orthorhombic MnGe3O8 [Immm, orthorhombic], native O interstitial; ML-r²SCAN with HSE06 band edges (remark: further charges may be stable); (+/0) donor level above the valence band: 0.82 eV